Estimated by a model fitted to DFT

{"formula": "C", "sg": "Fd-3m", "case": "interstitial W diffusion, diamond-cubic, charge +2", "xc": "ML-predicted r2SCAN", "migration barrier [eV]": 3.51}
{"formula": "zinc-blende ZnSe", "case": "interstitially diffusing Ta [0]", "xc": "ML-HSE06", "migration enthalpy [eV]": 1.24}
{"formula": "4H-SiC", "case": "Mg atom at an interstitial site in charge state +2", "xc": "surrogate r2SCAN", "migration barrier [eV]": 2.49}
{"formula": "ZnS", "sg": "F-43m", "case": "vacancy-mediated Ge diffusion, zinc-blende, on Zn's site, paired with a vacancy of Zn, charge -2", "xc": "ML-estimated r2SCAN", "diffusion barrier [eV]": 1.59}
{"formula": "ZnTe", "case": "C in interstitial configuration [+2], zinc-blende", "xc": "ML-estimated HSE06", "diffusion barrier [eV]": 0.89}